Surrogate-model predictions

| Crystal | System | Theory | Complex binding energy (energy cost of separating the pair) for neutral pair from neutral constituents [eV] |
|---|---|---|---|
| m-HfO₂ | substitutional boron on the hafnium site paired with substitutional yttrium on the hafnium site (B(Hf)–Y(Hf)) | ML-HSE06 | 1.6 |